Machine-learning estimates, not calculations

CuAl2 (101) [I4/mcm] on Pt (100) [Fm-3m] by ML-estimated r²SCAN+rVV10 -> ideal work of separation 4.9 J/m2
Zn (0001) on top of NaF (110) (rock salt type) by ML-estimated r²SCAN+rVV10 (remark: this method failed a lab check: a work of adhesion's change between two substrates) -> ideal work of separation 0.53 J/m2
ZrH2 (101) [I4/mmm] on Sr2Sn (001) [Pnma] by ML-estimated r²SCAN+rVV10 (remark: this method failed a lab check: work of separation) -> ideal work of separation 1.04 J/m2
I4/mmm NbGa3(001) on Imma Zn2SnO4(001) [spinel (100)] by ML-estimated r²SCAN+rVV10 (remark: this method failed a lab check: work of separation) -> ideal work of separation 1.54 J/m2
PtSi (011) [Pnma] on Co2Si (100) [Pnma] by ML-estimated r²SCAN+rVV10 -> ideal work of separation 3.81 J/m2
FePt (100) [P4/mmm] on AgGaTe2 (110) [I-42d] by ML-estimated r²SCAN+rVV10 (remark: this method failed a lab check: work of separation) -> ideal work of separation 1.95 J/m2
Co2MnSi (111) [Fm-3m] on Sr4P2O (001) [I4/mmm] by ML-estimated r²SCAN+rVV10 (remark: this method failed a lab check: work of separation) -> ideal work of separation 1.61 J/m2
AgGaSe2 (101) [I-42d] on RuSe2 (100) [Pa-3] by ML-estimated r²SCAN+rVV10 -> ideal work of separation 0.75 J/m2
PdHg (110) [P4/mmm] on Bi2O2Se (101) [I4/mmm] by ML-estimated r²SCAN+rVV10 (remark: this method failed a lab check: work of separation) -> ideal work of separation 0.72 J/m2
TaB2 (10-12) [P6/mmm] on RbLuSe2 (0001) [R-3m] by ML-estimated r²SCAN+rVV10 (remark: this method failed a lab check: work of separation) -> ideal work of separation 0.48 J/m2
Hf2S (0001) [P6_3/mmc] on Bi (01-12) [R-3m] by ML-estimated r²SCAN+rVV10 -> ideal work of separation 2.59 J/m2
Pm-3n V3Ge(110) on Pm-3m HfIr3(100) by ML-estimated r²SCAN+rVV10 -> ideal work of separation 6.48 J/m2